Machine-learning estimates, not calculations

1. film of Cu₂GeS₃(010) [Cc] on Gd₃NbO₇(100) [Cmcm]: ML-r2SCAN+rVV10 work per unit area to separate the interface into two free surfaces 1.21 J/m^2
2. film of Ag₃Sn(001) [Pmmn] on BaZnOS(010) [Cmcm]: ML-r2SCAN+rVV10 (remark: this method failed a lab check: work of separation) work per unit area to separate the interface into two free surfaces 0.66 J/m^2
3. film of Sb(011̄5) [R3̄m] on NbAs₂(001) [C2/m]: ML-r2SCAN+rVV10 work per unit area to separate the interface into two free surfaces 1.6 J/m^2
4. film of Cr₃C(010) [Pnma] on NbAs₂(201̄) [C2/m]: ML-r2SCAN+rVV10 work per unit area to separate the interface into two free surfaces 4.32 J/m^2
5. film of B₁₃C₂(0001) [R3̄m] on Ba₃P₂O₈(0001) [R3̄m]: ML-r2SCAN+rVV10 (remark: this method failed a lab check: work of separation) work per unit area to separate the interface into two free surfaces 1.07 J/m^2
6. film of AuSn(101̄1) [P6₃/mmc] on BPO₄(100) [I4̄]: ML-r2SCAN+rVV10 (remark: this method failed a lab check: work of separation) work per unit area to separate the interface into two free surfaces 0.32 J/m^2
7. P4/mmm FePt(100) on Fd-3m Ge(100): ML-r2SCAN+rVV10 (remark: this method failed a lab check: work of separation) work per unit area to separate the interface into two free surfaces 2.65 J/m^2
8. film of Ru(0001) [P6₃/mmc] on KSnAs(101̄0) [P6₃mc]: ML-r2SCAN+rVV10 (remark: this method failed a lab check: work of separation) work per unit area to separate the interface into two free surfaces 1.98 J/m^2
9. film of Zr(0001) [P6₃/mmc] on SrAg₅(112̄1) [P6/mmm]: ML-r2SCAN+rVV10 work per unit area to separate the interface into two free surfaces 2.47 J/m^2
10. Pb(111)/Na₂O(111) interface: ML-r2SCAN+rVV10 (remark: this method failed a lab check: a work of adhesion's change between two substrates) reversible work per unit area to separate the interface into two free surfaces 0.43 J/m^2
11. film of Ca(100) [Fm3̄m] on Ta₂Si(211) [I4/mcm]: ML-r2SCAN+rVV10 work per unit area to separate the interface into two free surfaces 2.17 J/m^2
12. film of SiTe₂(0001) [P3̄m1] on V₂C(010) [Pbcn]: ML-r2SCAN+rVV10 work per unit area to separate the interface into two free surfaces 2.62 J/m^2
13. film of Ir₂Si(001) [Pnma] on BaCu₂S₂(100) [Pnma]: ML-r2SCAN+rVV10 (remark: this method failed a lab check: work of separation) work per unit area to separate the interface into two free surfaces 2.32 J/m^2
14. film of MgAg(111) [Pm3̄m] on NaF(100) [Fm3̄m]: ML-r2SCAN+rVV10 (remark: this method failed a lab check: work of separation) work per unit area to separate the interface into two free surfaces 0.53 J/m^2
15. film of Pt(100) [Fm3̄m] on SrS₂(001) [I4/mcm]: ML-r2SCAN+rVV10 (remark: this method failed a lab check: work of separation) work per unit area to separate the interface into two free surfaces 2.79 J/m^2
16. film of NdGa₂(0001) [P6/mmm] on Ni₃Se₂(101̄1) [R32]: ML-r2SCAN+rVV10 work per unit area to separate the interface into two free surfaces 2.34 J/m^2
17. film of ScSb(100) [Fm3̄m] on PdS(001) [P4₂/m]: ML-r2SCAN+rVV10 (remark: this method failed a lab check: work of separation) work per unit area to separate the interface into two free surfaces 1.67 J/m^2
18. film of TmTl(100) [Pm3̄m] on HfO₂(010) [Pbca]: ML-r2SCAN+rVV10 (remark: this method failed a lab check: work of separation) work per unit area to separate the interface into two free surfaces 3.03 J/m^2
19. film of ZnSe(110) [F4̄3m] on Sr₃Ti₂O₇(001) [I4/mmm]: ML-r2SCAN+rVV10 work per unit area to separate the interface into two free surfaces 0.63 J/m^2
20. film of ZrRh₃(100) [Pm3̄m] on ErMg(111) [Pm3̄m]: ML-r2SCAN+rVV10 work per unit area to separate the interface into two free surfaces 4.07 J/m^2
21. film of Be(0001) [P6₃/mmc] on GeTe(111) [Fm3̄m]: ML-r2SCAN+rVV10 (remark: this method failed a lab check: work of separation) work per unit area to separate the interface into two free surfaces 0.81 J/m^2
22. film of YSi₂(103) [I4₁/amd] on Pb(100) [Fm3̄m]: ML-r2SCAN+rVV10 work per unit area to separate the interface into two free surfaces 0.89 J/m^2
23. P4132 Ta3Al2C(110) on Fd-3m ScNi2(110): ML-r2SCAN+rVV10 work per unit area to separate the interface into two free surfaces 4.44 J/m^2
24. film of TiAl(001) [P4/mmm] on LiGa(110) [Fd3̄m]: ML-r2SCAN+rVV10 work per unit area to separate the interface into two free surfaces 2.82 J/m^2